Surrogate-model predictions

Crystal; Symmetry; System; Functional; Remark; Result
monoclinic O2Zr; P21/c, monoclinic; migration of the Bi interstitial, 5+ charge state; surrogate r2SCAN; -; migration barrier 2.39 eV
diamond cubic Si; -; P at a substitutional site complexed with vanadium at a substitutional site; ML-HSE06; shallow levels aren't counted; trap level Et − Ev (0/+) 0.43 eV
w-AlN; -; C–Sn defect pair (C_Al–Sn_Al); estimated HSE06; shallow levels aren't counted; trap depth Ec − Et (2-/0) 1.27 eV
anatase (O2Ti); -; Ga–C defect pair (Ga_Ti–C_i); ML-HSE06; -; binding energy for neutral defects (positive if bound) 3.3 eV
C; Fd-3m; Cl migration by the interstitial mechanism, diamond-cubic, charge 0; ML-predicted HSE06; -; migration barrier 2.07 eV
zinc blende SZn; F-43m, cubic; Ag–Na defect pair (Ag_Zn–Na_i); surrogate HSE06; shallow levels aren't counted; trap level Et − Ev (0/+) 0.19 eV
bixbyite In2O3; -; Fe–Ge defect pair (Fe_In–Ge_In); ML-estimated HSE06; -; binding energy for neutral defects (positive if bound) 0.52 eV
HfO4Si; I41/amd, tetragonal; Br–Nb defect pair (Br_O–Nb_Si); surrogate HSE06; -; binding energy for (Br_O-Nb_Si)• formed from Br_O• + Nb_Si× (positive if bound) 0.61 eV